Approximate values: calculated results with some random noise added.

When an As-on-Ga antisite defect complexed with an As-on-Ga antisite defect in zinc-blende gallium(III) arsenide (remark: the host may rearrange around As_Ga–As_Ga(0)) is treated with approximate DFT (r2SCAN), the trap level Et − Ev (2+/0) is 0.1 eV.
We report the approximate DFT (r2SCAN) Gibbs energy of GB segregation for the Ru(Rh) alloy at 900 K as -0.22 eV.
For a system consisting of In replacing Ga complexed with an O vacancy in β-gallia (C2/m, #12), the approximate hybrid DFT (HSE06) association energy (positive = bound) for In_Ga^{×} + V_O^{×} ⇌ (In_Ga-V_O)^{×} is 0.35 eV.
For N on O's site next to Si on Hf's site in HfSiO4 (I41/amd), the E(d = 4.24 Å) − E(nearest pair) for q = -1 (lowest found) expected from approximate DFT (r2SCAN) is 0.82 eV.
With the approximate r2SCAN+rVV10 with HSE06 band edges functional, the valence band offset (film relative to the substrate) for cubic AlP (110) grown on monoclinic Nb2O5 (100) works out to 2.5 eV.
Checked the approximate r2SCAN+rVV10 with HSE06 band edges conduction band offset (film relative to the substrate) for P21/m PbTi3O7(001) on Cmcm AgCuS(001) and got about 0.9 eV.
Estimated maximum E_saddle among steps that move the dopant for Ga migration by the vacancy mechanism in SiC (F-43m, 3C, on Si's site, paired with a vacancy of Si, charge -2, unpaired electrons: 3) (remark: The lowest form has the vacancy as far from the guest as the definition allows, so they may repel, and be kept together only by the definition; If the spin changes on the way, to 1 unpaired electrons, the barrier in r2SCAN could be as low as 3.69 eV; If the spin changes on the way, to 1 unpaired electrons, the barrier in HSE06 could be as low as 3.60 eV) (approximate hybrid DFT (HSE06)): 2.8 eV.
For Ca on Hf's site next to Lu on Hf's site in monoclinic HfO2 (P21/c), the approximate DFT (r2SCAN) E(d = 4.54 Å) − E(nearest pair) for q = -3 (lowest found) is -0.1 eV.
Property: conduction band offset (film relative to the substrate); system: P-4m2 AlInAs2(100) [zincblende (110)] on C2/m Gd3BiO3(100) (remark: 4f levels left out); approximate r2SCAN+rVV10 with HSE06 band edges value: -0.4 eV.
Within approximate hybrid DFT (HSE06), the association energy (positive = bound) for neutral pair from neutral constituents for Sc replacing Ti complexed with a Sr vacancy in tetragonal strontium titanium oxide (I4/mcm, #140) (remark: sensitive to the host's soft mode; the perfect host can distort, which the reference lacks; the host may rearrange around Sc_Ti–v_Sr(0); the host may rearrange around v_Sr(0)) comes to about 0.54 eV.
Q: What is the approximate DFT (r2SCAN) Gibbs energy of GB segregation for Al in Rh at 500 K? A: -0.42 eV.
We consider an oxygen divacancy in B4 zinc(II) oxide, for which the approximate hybrid DFT (HSE06) association energy (positive = bound) for neutral pair from neutral constituents is about -0.02 eV.
If approximate DFT (r2SCAN) is used for the Al0.5Ga0.5As/GaAs(001) heterojunction with an interfacial Cl interstitial (impurity sheet density 1.56×10¹⁴ cm⁻²), the resulting energy difference, interfacial interstitial minus principal interface site is about 0.04 eV.
Approximate HSE06 with spin–orbit coupling | AlAs0.6875Sb0.3125/InAs0.25P0.75 on InP(001) | conduction band offset (second layer relative to the first layer) | about -0.68 eV
For Mg replacing In complexed with a P vacancy in zinc-blende indium(III) phosphide, the approximate hybrid DFT (HSE06) association energy (positive = bound) for Fermi energy at the valence band edge is 1.07 eV.
